{"formula": "BeAg2GeS4", "sg": "Pmn21", "case": "nitrogen replacing sulfur", "xc": "ML-r2SCAN with HSE06 band edges", "remark": "further charges may be stable", "transition level above valence band (0/-1) [eV]": 0.61}
{"formula": "amorphous Te-Si (19 at.% Si, balance Te)", "xc": "an ML model of a learned potential", "density [g/cm³]": 4.91}
{"formula": "BaLu2Se2F4", "sg": "I4/mmm", "case": "(110) surface", "xc": "ML-r²SCAN", "surface energy [J/m²]": 0.56}
{"formula": "ZnRe6Mo2Ta3Hf6", "sg": "R-3m", "xc": "ML-r²SCAN", "shear modulus [GPa]": 89}
{"formula": "amorphous tantalum zirconium oxide (Zr/(Ta+Zr) = 0.47)", "xc": "ML-r2SCAN with HSE06's shift", "remark": "a learned potential made the glass; this method failed a lab check", "predicted Tauc gap [eV]": 4.78}
{"formula": "LaMo(PO4)2", "sg": "P-3m1", "xc": "ML-HSE06", "electronic permittivity": 3.23}
{"formula": "ZrSnW2", "sg": "P63/mmc", "case": "(0001) slab", "xc": "ML-RPBE", "adsorption energy of H by RPBE [eV]": -0.88}
{"formula": "film of NbIr3 on ZnO(000-1)", "xc": "ML-r²SCAN", "interface energy [J/m²]": 1.54}
{"formula": "Si3As2Se3", "sg": "P-4", "case": "interstitial silicon, growth conditions giving the lowest defect formation energy", "xc": "ML-r2SCAN+rVV10 with HSE06 band edges", "remark": "further charges may be stable", "formation energy with Fermi level in mid gap [eV]": 2.55}
{"formula": "OsNa5O6", "sg": "C2/m", "xc": "ML-r2SCAN and HSE06", "static permittivity": 13.1}
{"formula": "ML HfS2 contacted by Co(10-10)", "xc": "ML-r2SCAN+rVV10 with HSE06 band edges", "remark": "this method failed a lab check", "electron barrier [eV]": 0.37}
{"formula": "InxGa1−xP (x = 0.375)/ZnS1−xSex (x = 0.8125) heterostructure grown on In0.375Ga0.625As(001)", "xc": "ML-HSE06 with spin–orbit coupling", "remark": "this method failed a lab check", "electron barrier from the first layer into the second [eV]": 0.02}
{"formula": "Cr5KSe8", "sg": "Amm2", "case": "(001) slab, from the bulk band edges", "xc": "ML-HSE06", "ionization potential [eV]": 3.61}
{"formula": "Au4Al", "sg": "C2/m", "case": "(11-2) slab", "xc": "ML-r²SCAN", "work function [eV]": 4.92}
{"formula": "Re2Li9Na3O12", "sg": "Cmcm", "xc": "ML-HSE06", "static permittivity": 13.7}
{"formula": "amorphous titanium zinc tantalum oxide (Zn/(Ti+Zn+Ta) = 0.32, Ta/(Ti+Zn+Ta) = 0.12)", "xc": "ML-r2SCAN+rVV10", "remark": "a learned potential made the glass", "Young's modulus [GPa]": 110}
{"formula": "La0.5Bi0.5Ga0.75Sc0.25O3/Y0.5Bi0.5ScO3 on BiAl0.25Sc0.75O3(001)", "xc": "an ML model of a dielectric-dependent hybrid with spin–orbit coupling", "remark": "this method failed a lab check", "hole barrier from the first layer into the second [eV]": -0.30}
{"formula": "amorphous W93O7 oxide", "xc": "ML-r2SCAN+rVV10", "remark": "a learned potential made the glass", "Young's modulus [GPa]": 39.3}
{"formula": "ScPt(110) (Pm-3m) on a PbCl2(001) (Pnma) substrate, fit 4", "xc": "ML-r2SCAN+rVV10", "remark": "this method failed a lab check", "work of separation [J/m²]": 1.03}
{"formula": "Ca3Ge4O7", "sg": "R3", "xc": "ML-HSE06", "predicted band gap [eV]": 2.72}
{"formula": "InGaO3", "sg": "P63/mmc", "xc": "ML-B3LYP", "electronic permittivity": 3.82}
{"formula": "Ca4Ni3Bi8", "sg": "P-3m1", "xc": "ML-r2SCAN+rVV10", "predicted band gap [eV]": 0.00}
{"formula": "CuNiP2O7", "sg": "P21/c", "xc": "ML-HSE06", "electronic permittivity": 3.09}
{"formula": "GaN(11-20) (P63mc) on a Mg2Sn(110) (Fm-3m) substrate", "xc": "ML-r2SCAN+rVV10", "remark": "this method failed a lab check", "work of separation [J/m²]": 1.31}